# Output of a DFT surrogate

## C2/c Y2SiO5(11-1) on Cmcm YBO3(100)
ML-r²SCAN+rVV10 results
remark: this method failed a lab check
ideal work of separation: 1.85 J m-2

## IrO2(101)/MoSe2(0001)
ML-r²SCAN+rVV10 results
remark: this method failed a lab check
ideal work of separation: 0.54 J m-2

## I4/mmm In(101) on P21/m TiS3(001)
ML-r²SCAN+rVV10 results
remark: this method failed a lab check
ideal work of separation: 0.55 J m-2

## TiSe(10-10)/Cr3C2(001)
ML-r²SCAN+rVV10 results
remark: this method failed a lab check
ideal work of separation: 2.70 J m-2

## Bi2SiO5(100)/MgSe(100)
ML-r²SCAN+rVV10 results
remark: this method failed a lab check
ideal work of separation: 1.28 J m-2

## TeO3(0001)/B6O(0001)
ML-r²SCAN+rVV10 results
remark: this method failed a lab check
ideal work of separation: 5.53 J m-2

## RbN3(100)/TiS3(10-1)
ML-r²SCAN+rVV10 results
remark: this method failed a lab check
ideal work of separation: 0.29 J m-2

## RuSb2(010)/SrO2(001)
ML-r²SCAN+rVV10 results
remark: this method failed a lab check
ideal work of separation: 0.45 J m-2

## P63/mmc Sr(0001) on I4122 CdAs2(110)
ML-r²SCAN+rVV10 results
remark: this method failed a lab check
ideal work of separation: 1.88 J m-2

## LaMg2(111)/AlGaAs2(100) [zincblende (110)]
ML-r²SCAN+rVV10 results
remark: this method failed a lab check
ideal work of separation: 1.86 J m-2

## I41md NbAs(101) on Im-3 IrP3(110), fit 2
ML-r²SCAN+rVV10 results
remark: this method failed a lab check
ideal work of separation: 2.48 J m-2

## hexagonal MoS2(0001)/TaRuSb(110)
ML-r²SCAN+rVV10 results
remark: this method failed a lab check
ideal work of separation: 0.93 J m-2

## RbN3(112)/Al(100)
ML-r²SCAN+rVV10 results
remark: this method failed a lab check
ideal work of separation: 0.51 J m-2

## Zr2Ni(101)/LaCu2(10-11), fit 3
ML-r²SCAN+rVV10 results
remark: this method failed a lab check
ideal work of separation: 2.82 J m-2

## Im-3m W(100) on P-3c1 Mg4Nb2O9(0001)
ML-r²SCAN+rVV10 results
remark: this method failed a lab check
ideal work of separation: 1.72 J m-2

## Fm-3m TiC(100) on Pnma SrNbO3(010)
ML-r²SCAN+rVV10 results
remark: this method failed a lab check
ideal work of separation: 2.85 J m-2

## Y3Ge4(001)/MgO(100)
ML-r²SCAN+rVV10 results
remark: this method failed a lab check
ideal work of separation: 0.73 J m-2

## AuI(001)/Pd3Sn(111)
ML-r²SCAN+rVV10 results
remark: this method failed a lab check
ideal work of separation: 0.65 J m-2

## ZnWO4(110)/Na2HgO2(110)
ML-r²SCAN+rVV10 results
remark: this method failed a lab check
ideal work of separation: 0.88 J m-2

## P63mc Ru7B3(10-10) on I41/a SrMoO4(112)
ML-r²SCAN+rVV10 results
remark: this method failed a lab check
ideal work of separation: 1.31 J m-2

## P41212 MgAs4(103) on R3c ZnSnO3(11-20)
ML-r²SCAN+rVV10 results
remark: this method failed a lab check
ideal work of separation: 1.30 J m-2

## Pm-3m TaIr3(100) on F-43m InP(111)B, fit 2
ML-r²SCAN+rVV10 results
remark: this method failed a lab check
ideal work of separation: 3.89 J m-2

## Pm-3m PdCu3(110) on P-6m2 WN(10-10)
ML-r²SCAN+rVV10 results
remark: this method failed a lab check
ideal work of separation: 2.14 J m-2

## IrO2(110)/cubic Ca2Sn(110)
ML-r²SCAN+rVV10 results
remark: this method failed a lab check
ideal work of separation: 3.17 J m-2

## R-3m SrNiF6(10-10) on Pm-3m BaSnO3(100)
ML-r²SCAN+rVV10 results
remark: this method failed a lab check
ideal work of separation: 0.90 J m-2

## Nd2O2Se(01-11)/SrTiO3(110)
ML-r²SCAN+rVV10 results
remark: this method failed a lab check
ideal work of separation: 0.95 J m-2

## P4132 Ta3Al2C(110) on I41/a SrMoO4(101)
ML-r²SCAN+rVV10 results
remark: this method failed a lab check
ideal work of separation: 1.46 J m-2

## Y2SiO5(10-1)/trigonal SiO2(10-10)
ML-r²SCAN+rVV10 results
remark: this method failed a lab check
ideal work of separation: 2.65 J m-2

## Na(110)/P2O5(100)
ML-r²SCAN+rVV10 results
remark: this method failed a lab check
ideal work of separation: 0.48 J m-2

## Hf3AlN(001)/MoSe2(0001), fit 2
ML-r²SCAN+rVV10 results
remark: this method failed a lab check
ideal work of separation: 1.20 J m-2

## LaZn5(0001)/NbC(100)
ML-r²SCAN+rVV10 results
remark: this method failed a lab check
ideal work of separation: 2.03 J m-2

## cubic CdS(110)/CdGeAs2(110)
ML-r²SCAN+rVV10 results
remark: this method failed a lab check
ideal work of separation: 1.17 J m-2